Estimated by a model fitted to DFT

estimated r²SCAN+rVV10 run on hexagonal Be(0001)/orthorhombic Ag3Sn(001) stack finished: work of separation (WoS) = 1.7 J/m2
estimated r²SCAN+rVV10 run on tetragonal Ga2AsP(001) [zincblende (100)]/TiO2(112) [I4_1/amd] stack finished: work of separation (WoS) = 0.71 J/m2
estimated r²SCAN+rVV10 run on bcc Na(110)/orthorhombic TlF(100) stack (remark: this method failed a lab check: work of separation) finished: work of separation (WoS) = 0.28 J/m2
estimated r²SCAN+rVV10 run on Pm-3m SrTiO3(110) on P3121 BeF2(10-11) finished: work of separation (WoS) = 1.21 J/m2
estimated r²SCAN+rVV10 run on I4/m Ta4N5(100) on Pnma Ni3B(010) finished: work of separation (WoS) = 3.47 J/m2
estimated r²SCAN+rVV10 run on cubic LaSe(100)/hexagonal CaAgAs(10-10) stack (remark: this method failed a lab check: work of separation) finished: work of separation (WoS) = 1.25 J/m2
estimated r²SCAN+rVV10 run on body-centered tetragonal In(110)/fcc Au(100) stack finished: work of separation (WoS) = 2.04 J/m2
estimated r²SCAN+rVV10 run on hexagonal NbAu2(10-10)/tetragonal FeF2(101) stack (remark: this method failed a lab check: work of separation) finished: work of separation (WoS) = 2.37 J/m2
estimated r²SCAN+rVV10 run on Ru(0001) on Al2O3(01−12) (corundum structure) (remark: this method failed a lab check: a work of adhesion's change between two substrates) finished: interfacial cleavage energy = 1.68 J/m2
estimated r²SCAN+rVV10 run on hexagonal Ti(10-11)/orthorhombic Mo2C(101) stack finished: work of separation (WoS) = 5.31 J/m2
estimated r²SCAN+rVV10 run on CeO2(110) with an Ir(001) overlayer (remark: this method failed a lab check: a work of adhesion's change between two substrates) finished: interfacial cleavage energy = 2.07 J/m2
estimated r²SCAN+rVV10 run on trigonal MgAl2C2(0001)/SiO2(101) [I-42d] stack finished: work of separation (WoS) = 1.38 J/m2
estimated r²SCAN+rVV10 run on Ni2B(112) with a Re(0001) overlayer (remark: this method has passed no lab check, and failed one on pairs that react) finished: interfacial cleavage energy = 4.99 J/m2
estimated r²SCAN+rVV10 run on cubic PbSe(111)/orthorhombic SrCO3(101) stack finished: work of separation (WoS) = 0.27 J/m2
estimated r²SCAN+rVV10 run on I4/mmm Rb2HgO2(001) on C2/m Gd3BiO3(20-1) finished: work of separation (WoS) = 1.25 J/m2
estimated r²SCAN+rVV10 run on cubic Ba2MgWO6(111)/trigonal MgBr2(0001) stack finished: work of separation (WoS) = 0.35 J/m2
estimated r²SCAN+rVV10 run on I4/mcm Cr5B3(001) on Cmce Bi2TeO6(010) (remark: this method failed a lab check: work of separation) finished: work of separation (WoS) = 4.15 J/m2
estimated r²SCAN+rVV10 run on Fe(110) on YTaO4(−111) (M′-fergusonite structure) (remark: this method failed a lab check: a work of adhesion's change between two substrates) finished: interfacial cleavage energy = 1.41 J/m2
estimated r²SCAN+rVV10 run on β-Ta2N(10-10)/hexagonal AlN(10-10) stack (remark: this method failed a lab check: work of separation) finished: work of separation (WoS) = 2.74 J/m2
estimated r²SCAN+rVV10 run on cubic ScAl3(100)/α-Pt2Si(112) stack finished: work of separation (WoS) = 3.42 J/m2
estimated r²SCAN+rVV10 run on corundum-structured Al2O3(01−12) with a Sn(100) overlayer (remark: this method failed a lab check: a work of adhesion's change between two substrates) finished: interfacial cleavage energy = 0.52 J/m2
estimated r²SCAN+rVV10 run on cubic SiGe(110)/orthorhombic Ca3GeO(121) stack finished: work of separation (WoS) = 1.61 J/m2
estimated r²SCAN+rVV10 run on hexagonal CuS(0001)/tetragonal BiOCl(001) stack (remark: this method failed a lab check: work of separation) finished: work of separation (WoS) = 0.41 J/m2
estimated r²SCAN+rVV10 run on hexagonal HfB2(10-11)/cubic SiGe(110) stack (remark: this method failed a lab check: work of separation) finished: work of separation (WoS) = 2.55 J/m2